Pm-3m BaSnO3(100) on P-4m2 CdZnTe2(001) [zincblende (100)], fit 2 was studied in ML-r²SCAN+rVV10 (remark: this method failed a lab check), where its work of separation equals 0.97 J/m².
Sr2CrTaO6 in I4/m was studied in ML-r²SCAN+U, where its hole mass equals 3.6 m_e.
Within ML-DD-RSH-CAM, Ta on Y's site in BaY2Ge2O8 in C2/c (remark: further charges may be stable) is found to have a transition level above valence band (0/-1) of 6.90 eV.
Within ML-r2SCAN, Y2Fe14Co3 in R-3m is found to have a shear modulus of 70 GPa.
amorphous Al-Fe-Si-B (26 at.% Fe, 10 at.% Si and 5 at.% B, balance Al) was studied in ML-r2SCAN (remark: a learned potential made the glass; the modulus is about 15% above a fully relaxed glass's), where its Young's modulus equals 130 GPa.
a HfNbCo3Re(001) slab in I4/mmm was studied in ML-RPBE, where its adsorption energy of C by RPBE equals 0.87 eV.
Y$_2$O$_3$-Al$_2$O$_3$-SiO$_2$ glass (molar ratio 43.9:18.7:37.4) was studied in ML-HSE06 (remark: a learned potential made the glass), where its estimated gap with tail states equals 5.42 eV.
Within ML-r²SCAN+rVV10 with HSE06 band edges, FeSe2(101)/BaHfN2(001) is found to have a valence offset (film less substrate) of -0.54 eV.
Within ML-r²SCAN with HSE06 band edges, an At_O center in Sr3MgTeO6 in R-3c (remark: further charges may be stable) is found to have a transition level above valence band (0/-1) of 2.23 eV.
Within an ML model of a learned potential, amorphous Si10Ga10Ge4Se76 is found to have a density of 3.90 g/cm³.
Within an ML model of a learned potential, amorphous Sc43Si33La24 oxide is found to have a density of 4.13 g/cm³.
amorphous HfAlScYON (22.7 at.% Hf, 9.5 at.% Al, 2.2 at.% Sc, 2.2 at.% Y, 57.7 at.% O and 5.7 at.% N) was studied in ML-r²SCAN+rVV10 (remark: a learned potential made the glass), where its Young's modulus equals 152 GPa.
MgBe2N2(10-11)/ZnGeAs2(110) was studied in ML-r²SCAN+rVV10 with HSE06 band edges, where its valence offset (film less substrate) equals -0.51 eV.
Within ML-r2SCAN, the (11-24) surface of Ti2WRe2C3 in P63/mmc is found to have a work function of 4.24 eV.
The (112) surface of BaPbSeIF in P4/nmm was studied in ML-r2SCAN, where its ionization energy equals 4.72 eV.
Within an ML model of a dielectric-dependent hybrid + spin-orbit coupling, β-Al1.25In0.25Ga0.5O3/β-Al0.75Ga1.25O3 on β-Al0.75Ga1.25O3(−201) (remark: this method failed a lab check) is found to have a hole barrier from the first layer into the second of 0.07 eV.
Within ML-r2SCAN, Ba14LiScGa49Ag9 in P-4m2 is found to have an estimated band gap of 0.00 eV.
an indium orthotantalate(010) slab in Cmmm was studied in ML-r2SCAN, where its ionization energy equals 7.27 eV.
A Zr_Sc center in ScSbSe3 in Pnma was studied in ML-r²SCAN with HSE06 band edges (remark: further charges may be stable), where its transition level above valence band (+1/0) equals 1.45 eV.
Within ML-r2SCAN, Ta2AlC in R3m is found to have a phonon-limited resistivity at 300 K of 14.4 μΩ cm.
CsCuZrSe3 in Cmcm was studied in ML-r²SCAN+rVV10 (remark: without LO-TO splitting), where its highest zone-center phonon equals 233 cm⁻¹.
Within ML-r2SCAN, SrPtAl11 in C2/m is found to have a shear modulus of 38.8 GPa.
Y3Zn3Ga8 in P-62m was studied in ML-r2SCAN, where its plasma frequency equals 3.65 eV.
Within an ML model of a dielectric-dependent hybrid + spin-orbit coupling, the interface of AgTaxSb1−xO3 (x = 0.25) with K0.5Ag0.5Ta0.75Nb0.25O3, strained to KTaO3 (001) (remark: this method failed a lab check) is found to have an electron barrier from the first layer into the second of 0.98 eV.
Within ML-r²SCAN+U, MgCrF5 in C2/c is found to have an electron effective mass of 2.09 electron masses.
Within ML-r²SCAN+U, Li3Nb12Al7Se6O46 in P-4 is found to have a bulk modulus of 102 GPa.
A pair of Ge_Mo and Mo_Ge antisite defects in SiAg3GeMo3As2 in I4/mcm (charge: 0) was studied in ML-r2SCAN, where its energy to exchange two nearby atoms equals 2.42 eV.
Within ML-HSE06 + spin-orbit coupling, the interface of GaAs1−xPx (x = 0.75) with AlP, strained to AlP (110) (remark: this method failed a lab check) is found to have an electron barrier from the first layer into the second of -0.59 eV.
Within ML-r²SCAN+rVV10 with HSE06 band edges, an In_i center in ZnIn2P4 in I-42d (remark: further charges may be stable) is found to have a transition level above valence band (+1/0) of 1.54 eV.
a Heusler Pd2HfGa(110) slab was studied in ML-r2SCAN, where its adsorption energy of OH by r2SCAN equals -1.89 eV.
Within ML-r2SCAN, Y15Fe18Te8Pd6Pt3 in Immm is found to have an estimated band gap of 0.00 eV.
Within ML-r2SCAN, a TaTi6Bi9IrO16(100) slab in C2/m is found to have a surface energy of 0.39 J/m².